Task: estimate the ML-r²SCAN+rVV10 result for glassy N₀.₇₂Fe₀.₂₈ (mass density 1.807 g cm⁻³) (remark: a learned potential made the glass).
Answer: Young's modulus 76 GPa

Q: What does ML-HSE give for NaBaGeF₆ in P2₁/c, monoclinic?
A: The estimated band gap is 5.9 eV.

Task: estimate the ML model of the study of a defect (r²SCAN+rVV10, against HSE06's band edges) result for a substitutional titanium impurity at the zinc site in ordered Cd₀.₅Zn₀.₅GeAs₀.₅P₁.₅ in P1, triclinic (remark: further charges may be stable).
Answer: defect's formation energy in mid-gap, under the growth that favours it 1.8 eV

Q: What does ML-r²SCAN+rVV10 give for glassy silicon magnesium oxynitride (Si₀.₆₆Mg₀.₃₄O₀.₆₄₈N₀.₆₇₅) (remark: a learned potential made the glass)?
A: The Young's modulus is 157 GPa.

Q: What does ML-r²SCAN+rVV10 give for amorphous Al70Mo19Hf11 oxide (remark: a learned potential made the glass)?
A: The density is 4.7 g/cm³.

Task: estimate the ML-r²SCAN result for the (101̄1) surface of WMo₂C₃ in P6̄m2, hexagonal.
Answer: surface energy 3.6 J/m2

Task: estimate the ML-HSE result for mottramite (PbCuVO₄(OH)).
Answer: electronic permittivity 4.4

Q: What does ML-r²SCAN give for Gd₃Si₅/CdTe(110)?
A: The interface energy is -0.1 J/m².

Task: estimate the ML-HSE result for KTlF₂ in Pmma, orthorhombic.
Answer: estimated band gap 3.8 eV

Q: What does ML-r²SCAN+rVV10 with HSE06 band edges give for sulfur at an interstitial site in Rb₂Pt₃Se₄ in Fddd, orthorhombic (in the growth environment that most promotes this defect) (remark: further charges may be stable)?
A: The formation energy with Fermi level in mid gap is 1.2 eV.

Q: What does ML-r²SCAN give for amorphous Ge72Ni18Al10 oxide (remark: a learned potential made the glass)?
A: The static dielectric constant is 7.1.

Task: estimate the ML-r²SCAN+rVV10 with HSE06 band edges result for orthorhombic HfSi(110)/trigonal BaSb₂O₆(101̄1) (remark: this method failed a lab check).
Answer: electron barrier 0.5 eV

Task: estimate the ML-r²SCAN+rVV10 with HSE06 band edges result for cubic ZnS(111)B deposited on orthorhombic BiVO₄(001).
Answer: valence offset (film less substrate) 1.9 eV

Q: What does ML-r²SCAN with HSE06 band edges give for a substitutional tungsten impurity at the tantalum site in TaON in C2/m, monoclinic (remark: further charges may be stable)?
A: The transition level above valence band (+1/0) is 2.8 eV.

Task: estimate the ML-r²SCAN result for the (100) surface of Y7In3N2 in I4/mmm.
Answer: surface energy 1.1 J/m2

Q: What does ML-r²SCAN give for Y₂Zr₂TiAs₄O₁₉ in C2/c, monoclinic?
A: The electronic permittivity is 3.8.

Task: estimate the ML-r²SCAN result for RbMn2In14Ga7Te32 in P2/m.
Answer: formation energy -0.5 eV/atom

Q: What does ML-r²SCAN+rVV10 give for VPdSe₅ in bilayer form (remark: this method failed a lab check)?
A: The work of separation is 0.40 J/m².

Q: What does ML-r²SCAN give for Th₂Zn₂Ga₂Ir₃Pd₃ in P2, monoclinic?
A: The plasma frequency is 3.4 eV.

Task: estimate the ML-r²SCAN result for Ti₃Mn₃Nb₂GeRu in Pmmm, orthorhombic.
Answer: shear modulus 95 GPa

Q: What does ML-HSE give for B₆WO₁₂ in P1̄, triclinic?
A: The estimated band gap is 4.7 eV.

Q: What does ML-r²SCAN+rVV10 give for glassy Al₀.₈₇B₀.₀₇P₀.₀₆Ox (remark: a learned potential made the glass)?
A: The Young's modulus is 145 GPa.

Q: What does ML-r²SCAN+U give for the (1 1 2) surface of Rh₃(AsO₄)(PO₄)₂ in Cmcm, orthorhombic?
A: The surface energy is 1.2 J/m2.

Task: estimate the ML-r²SCAN+rVV10 result for Cs₂LiTlCl₆ in Fm3̄m, cubic.
Answer: estimated band gap 2.1 eV

Task: estimate the ML-r²SCAN result for NiAu₅As₄ in C2/m, monoclinic.
Answer: formation energy 0.0 eV/atom

Q: What does ML-r²SCAN give for the (1 0 0) surface of HfCrCo in Amm2, orthorhombic?
A: The surface energy is 2.4 J/m2.

Q: What does ML-r²SCAN+rVV10 with HSE06 band edges give for monolayer Sb2Te3 on ZrSiSe (remark: this method failed a lab check)?
A: The electron barrier is 0.3 eV.

Task: estimate the ML-r²SCAN with HSE06 band edges result for Cl on O's site in MgSeO3 in Pnma (remark: further charges may be stable).
Answer: transition level above valence band (0/-1) 4.0 eV

Q: What does ML-r²SCAN+rVV10 give for the rhombohedral CuAlO₂(011̄2)/hexagonal NbSi₂(0001) interface (remark: this method failed a lab check)?
A: The work of separation is 1.6 J/m².

Task: estimate the ML-r²SCAN result for Nb₄GaB in P4/mcc, tetragonal.
Answer: bulk modulus 199 GPa

Task: estimate the ML-r²SCAN+rVV10 with HSE06 band edges result for Pnma TiSi(001) on Pm-3m BaZrO3(100), fit 2 (remark: this method failed a lab check).
Answer: electron barrier 1.0 eV

Task: estimate the ML-r²SCAN+U result for LaMnTcO₆ in P312, trigonal (evaluated at temperature T = 300 K).
Answer: isotopically pure lattice thermal conductivity 3 W/(m K)